Estimates for ideal, clean interfaces

Calculations on Rh (100)/YSi (111) with ML-predicted r²SCAN+rVV10 yield a work of separation of 4.19 J/m².
With ML-predicted r²SCAN+rVV10, we obtain for Nb₅Se₄ (110)/Co₂MnGe (100) a work of separation of 2.35 J/m².
With ML-predicted r²SCAN+rVV10, we obtain for IrO₂ (110)/Pb (100) a work of separation of 1.81 J/m².
With ML-predicted r²SCAN+rVV10, we obtain for ZrGe₂ (010)/Ir₃Si (110) a work of separation of 5.5 J/m².
With ML-predicted r²SCAN+rVV10, we obtain for NbIr (110)/Ni₃Si (100) a work of separation of 5.36 J/m².
With ML-predicted r²SCAN+rVV10, we obtain for ZrS (001)/TiGa₃ (112) a work of separation of 1.61 J/m².
With ML-predicted r²SCAN+rVV10, we obtain for TiB₂ (101̄2)/Pt (100) a work of separation of 5.55 J/m².
Calculations on the Li (110)–Sn-terminated Ti₂SnC (0001) interface with ML-predicted r²SCAN+rVV10 (remark: this method has passed no lab check, and failed one on pairs that react) yield a work of separation of 2.28 J/m².
Calculations on Al (100)/PdTe (101̄1) with ML-predicted r²SCAN+rVV10 yield a work of separation of 1.98 J/m².
With ML-predicted r²SCAN+rVV10, we obtain for PbCl₂ (001)/MgTe (101̄0) a work of separation of 0.71 J/m².
With ML-predicted r²SCAN+rVV10, we obtain for TaP (103)/Cr₃C₂ (001) a work of separation of 3.73 J/m².
Calculations on Pd (111)/InS (010) with ML-predicted r²SCAN+rVV10 (remark: this method failed a lab check: work of separation) yield a work of separation of 2.29 J/m².
With ML-predicted r²SCAN+rVV10, we obtain for PtTe (0001)/Ta₃N₅ (001) (remark: this method failed a lab check: work of separation) a work of separation of 0.8 J/m².
Calculations on HfMo₂ (111)/tetragonal YSi₂ (001) with ML-predicted r²SCAN+rVV10 yield a work of separation of 4.35 J/m².
Calculations on AuSn (101̄1)/In (110) with ML-predicted r²SCAN+rVV10 yield a work of separation of 1.39 J/m².
With ML-predicted r²SCAN+rVV10, we obtain for LuIr₂ (111)/Zr₃AlN (021) a work of separation of 4.92 J/m².